Zn9Hg3Te8Se4 (Immm) by ML-r2SCAN+rVV10 -> mean linear thermal expansion at 300 K 7.2 ppm/K
Nb2CuSb3 (P-4m2) by ML-r2SCAN, quasi-harmonic to first order -> mean linear thermal expansion at 300 K by r2SCAN 9.9 10⁻⁶/K
Ni2FeSi3 (C222_1) by ML-r2SCAN -> mean linear thermal expansion at 300 K 9.3 ppm/K
Pu3Al (P2/c) by ML-r2SCAN, quasi-harmonic to first order -> mean linear thermal expansion at 300 K by r2SCAN 14.8 10⁻⁶/K
Sc9Al3O2 (P-3m1) by ML-r2SCAN, quasi-harmonic to first order -> mean linear thermal expansion at 300 K by r2SCAN 10.8 10⁻⁶/K
SrNbO3 (P21/c) by ML-r2SCAN -> mean linear thermal expansion at 300 K 7.2 ppm/K
Hg3BeS4 (I-42m) by ML-r2SCAN, quasi-harmonic to first order -> mean linear thermal expansion at 300 K by r2SCAN 6.7 10⁻⁶/K
WRh2Be2 (I4/mmm) by ML-r2SCAN -> mean linear thermal expansion at 300 K 7.4 ppm/K
TiNbGe (P-62m) by ML-r2SCAN, quasi-harmonic to first order -> mean linear thermal expansion at 300 K by r2SCAN 7.7 10⁻⁶/K
La2NiGa7 (P4mm) by ML-r2SCAN, quasi-harmonic to first order -> mean linear thermal expansion at 300 K by r2SCAN 14.0 10⁻⁶/K
Zn2SiGeAs4 (P1) by ML-r2SCAN+rVV10 -> mean linear thermal expansion at 300 K 6.7 ppm/K
Hf14InSi7C2 (I4/mcm) by ML-r2SCAN -> mean linear thermal expansion at 300 K 7.5 ppm/K
Zr5Fe3N (P6_3/mcm) by ML-r2SCAN -> mean linear thermal expansion at 300 K 8.2 ppm/K
Na5WSbSe8 (P-4) by ML-r2SCAN, quasi-harmonic to first order -> mean linear thermal expansion at 300 K by r2SCAN 28.5 10⁻⁶/K
V6PtNi (Pm-3) by ML-r2SCAN, quasi-harmonic to first order -> mean linear thermal expansion at 300 K by r2SCAN 7.4 10⁻⁶/K
Bi2(SeO4)3 (C2/c) by ML-r2SCAN, quasi-harmonic to first order -> mean linear thermal expansion at 300 K by r2SCAN 11.7 10⁻⁶/K
Y5SiBi2 (Pnma) by ML-r2SCAN+rVV10, quasi-harmonic to first order -> mean linear thermal expansion at 300 K by r2SCAN 11.0 10⁻⁶/K
YAuSnTe3 (Cmcm) by ML-r2SCAN -> mean linear thermal expansion at 300 K 19.4 ppm/K
Sc2ZrGe3 (Pnma) by ML-r2SCAN -> mean linear thermal expansion at 300 K 10.8 ppm/K
Ti3InC (Pm-3m) by ML-r2SCAN -> mean linear thermal expansion at 300 K 6.5 ppm/K
Ti3C4 (Immm) by ML-r2SCAN -> mean linear thermal expansion at 300 K 6.0 ppm/K
Ca11Si5As4Se11 (Cc) by ML-r2SCAN, quasi-harmonic to first order -> mean linear thermal expansion at 300 K by r2SCAN 13.3 10⁻⁶/K
CuVO3 (Cmcm) by ML-r2SCAN+U -> mean linear thermal expansion at 300 K 5.8 ppm/K
Sr6Ag23Zn (Fm-3m) by ML-r2SCAN, quasi-harmonic to first order -> mean linear thermal expansion at 300 K by r2SCAN 20.0 10⁻⁶/K
Ca10HoGe6B (Cm) by ML-r2SCAN, quasi-harmonic to first order -> mean linear thermal expansion at 300 K by r2SCAN 14.2 10⁻⁶/K
Ta3TiB16W12 (Amm2) by ML-r2SCAN -> mean linear thermal expansion at 300 K 5.4 ppm/K
Ti2C (I41/amd) by ML-r2SCAN, quasi-harmonic to first order -> mean linear thermal expansion at 300 K by r2SCAN 4.9 10⁻⁶/K
RbAl3P6O20 (C222_1) by ML-r2SCAN, quasi-harmonic to first order -> mean linear thermal expansion at 300 K by r2SCAN 5.8 10⁻⁶/K
PPd (R-3m) by ML-r2SCAN, quasi-harmonic to first order -> mean linear thermal expansion at 300 K by r2SCAN 8.3 10⁻⁶/K
Ca2PtO4 (Cmmm) by ML-r2SCAN -> mean linear thermal expansion at 300 K 8.5 ppm/K
YNi2Ge2 (I4/mmm) by ML-r2SCAN -> mean linear thermal expansion at 300 K 11.8 ppm/K
Fe5Zn3Ge2 (Cmcm) by ML-r2SCAN, quasi-harmonic to first order -> mean linear thermal expansion at 300 K by r2SCAN 15.4 10⁻⁶/K